| compound | space group | theory | ΔEf [eV/atom] |
|---|---|---|---|
| YBrCl2 | Cmcm | ML-r2SCAN+rVV10 | -2.48 |